These calculated values have been blurred a little, so none is exact

With approximate HSE06, we obtain for Ca on Hf's site next to W on Hf's site in monoclinic HfO2 (P21/c) a transition level above valence band (-1/-2) of 3.67 eV.
Calculations on the +3 state of the In interstitial in Sc2O3 (Ia-3) (bixbyite) with approximate r2SCAN yield an activation energy for migration (in all three dimensions) of 1.52 eV.
With approximate HSE06, we obtain for an extra, interstitial oxygen atom beside fluorine in place of one oxygen atom in hexagonal La2O3 (remark: F_O–O_i(-1) has rearranged away from the named sites) a complex binding energy for total charge -1 of 0.93 eV.
Calculations on Sr on the Hf site beside La in place of one Hf atom in HfZrO4 (Pc) (an ordered alloy) with approximate HSE06 (remark: the host may rearrange around La_Hf–Sr_Hf(-1)) yield a location of ε(0/-1) above the valence band edge of 1.03 eV.
Calculations on Sc occupying one Ga site in the first coordination shell of P at a site normally held by N in wurtzite GaN with approximate HSE06 (remark: P_N–Sc_Ga(+6) can rearrange into a lower defect; P_N–Sc_Ga(+6) may not be converged) yield a pair binding energy (P_N(+1) + Sc_Ga(0) + 5 h⁺ → P_N–Sc_Ga(+6)) of 0.33 eV.
Calculations on one Ga atom in place of a host Al atom and C substituting for O side by side in sapphire (Al2O3) with approximate HSE06 yield a binding energy of the complex formed via C_O(-1) + Ga_Al(0) → C_O–Ga_Al(-1) of 0.67 eV.
Calculations on a nearest-neighbor pair of a H atom at an interstitial site and Ta at a Zr site in monoclinic ZrO2 with approximate HSE06 yield an energy lowering upon pairing, Ta_Zr(0) + H_i(-1) → Ta_Zr–H_i(-1) of 0.19 eV.
With approximate HSE06, we obtain for Cu_int(+1) in SiC (F-43m) (3C) a migration enthalpy (in all three dimensions) of 1.99 eV.
Calculations on a nearest-neighbor pair of a C interstitial and substitutional As on the C sublattice in C (Fd-3m) with approximate HSE06 yield a position of the +1/0 level above the VBM of 1.37 eV.
Calculations on Sn at a site normally held by Zn as a nearest neighbour of S substituting for O in wurtzite ZnO with approximate HSE06 yield a pair binding energy at total charge 0 of -0.17 eV.
Calculations on the nearest-neighbour pair of an extra H atom between lattice sites and a single Y atom replacing Ca in fluorite CaF2 with approximate HSE06 yield a binding energy of the neutral pair of 3.9 eV.
With approximate HSE06, we obtain for substitutional N on the O sublattice diffusing with a O vacancy with charge -1 in Ga2O3 (C2/m) (β-phase) a migration barrier (along [0 1 0]) of 4 eV.
With approximate HSE06, we obtain for substitutional Ge on the Y sublattice beside substitutional Ge on the Y sublattice in bixbyite Y2O3 (remark: some electrons of Ge_Y–Ge_Y(-4) may be the host's own; the host may rearrange around Ge_Y–Ge_Y(-4); some electrons of Ge_Y(-3) may be the host's own) a binding energy when E_F lies at the conduction band's bottom of -0.92 eV.
With approximate HSE06, we obtain for a vacancy of O next to a vacancy of Sr in tetragonal SrTiO3 (I4/mcm) (remark: sensitive to the host's soft mode; the perfect host can distort, which the reference lacks; the host may rearrange around v_Sr(0)) a binding energy with pair and constituents neutral of 5.92 eV.
With approximate HSE06, we obtain for interstitial H with charge +1 in LaAlO3 (rhombohedral) a migration energy (in all three dimensions) of 0.19 eV.
Calculations on interstitial zinc diffusion in Ge (Fd-3m) (diamond-cubic, charge 0) with approximate HSE06 (remark: At the lowest form or the saddle a carrier is only weakly bound, and spreads over much of the supercell) yield a long-range migration barrier (in all three dimensions) of 1.17 eV.